hexagonal TaS$_{2}$(0001)/fcc Ni(111); ML-r2SCAN+rVV10 (remark: this method failed a lab check); ideal work of separation (W$_{sep}$) 2.0 J/m²
P63/mmc AgAlO2(10-10) on F-43m SiC(110); ML-r2SCAN+rVV10 (remark: this method failed a lab check); ideal work of separation (W$_{sep}$) 1.8 J/m²
P63/mmc Mg(0001) on P-3m1 SnS2(0001); ML-r2SCAN+rVV10 (remark: this method failed a lab check); ideal work of separation (W$_{sep}$) 2.7 J/m²
Pm-3m Cu3Au(100) on Fm-3m Mg2Si(111); ML-r2SCAN+rVV10 (remark: this method failed a lab check); ideal work of separation (W$_{sep}$) 1.9 J/m²
rhombohedral Sb(0001)/hexagonal Co(0001); ML-r2SCAN+rVV10 (remark: this method failed a lab check); ideal work of separation (W$_{sep}$) 1.6 J/m²
P212121 KAs(010) on Fm-3m LaH2(111); ML-r2SCAN+rVV10 (remark: this method failed a lab check); ideal work of separation (W$_{sep}$) 0.5 J/m²
tetragonal CdZnTe$_{2}$(112) [zincblende (110)]/rhombohedral Sb$_{2}$Te$_{2}$Se(0001); ML-r2SCAN+rVV10 (remark: this method failed a lab check); ideal work of separation (W$_{sep}$) 0.2 J/m²
monoclinic Ni$_{5}$Ge$_{3}$(001)/hexagonal WS$_{2}$(0001); ML-r2SCAN+rVV10 (remark: this method failed a lab check); ideal work of separation (W$_{sep}$) 0.9 J/m²